Neural-network predictions for real and hypothetical materials (not first-principles results):

We ran ML-r²SCAN+rVV10 with HSE06 band edges on rhombohedral GeTe(11-20)/L-Mg2NF(001) and found that its valence offset (film less substrate) is 1.66 eV.

When Ga(010) in contact with Pt2Si(100) is calculated with ML-r²SCAN+rVV10 (remark: this method failed a lab check), the work of separation is 2.62 J/m².

When amorphous B2O3-SiO2-P2O5 (37.5 mol% B2O3 and 9.6 mol% P2O5, balance SiO2) is calculated with ML-r²SCAN+rVV10 (remark: a learned potential made the glass), the density is 2.09 g/cm³.

We ran ML-r2SCAN on Ca3In3N5 (space group P-1) and found that its shear modulus is 42.7 GPa.